Compound  Space group  Method  Interband ε2 at 2 eV
Ac₃GaCu₁₀  P4/m, tetragonal  ML-r2SCAN meta-GGA  13.5
YbNiCu4  F-43m  ML-r2SCAN meta-GGA  18.2
TaIrAl  P-62m  ML-r2SCAN meta-GGA  24.8
CaAgGa₂  Cmcm, orthorhombic  ML-r2SCAN meta-GGA  21.1
Y₂Ni₄Si₃Sb  P4mm, tetragonal  ML-r2SCAN meta-GGA  11.3
CoFeAl  P4/nmm, tetragonal  ML-r2SCAN meta-GGA  18.4
IrZr₃  I4/mmm, tetragonal  ML-r2SCAN meta-GGA  22.6
NdMn₂Si₂  R3̄m, rhombohedral  ML-r2SCAN meta-GGA  16.8
MgZrTi  P4/nmm, tetragonal  ML-r2SCAN meta-GGA  25.9
Ga₃NiN₃  Fm3̄m, cubic  ML-r2SCAN meta-GGA  4.78
SrScAu₂Ga₂  P3̄m1, trigonal  ML-r2SCAN meta-GGA  17.4
Au5NiGa  P4/mmm  ML-r2SCAN meta-GGA  14.8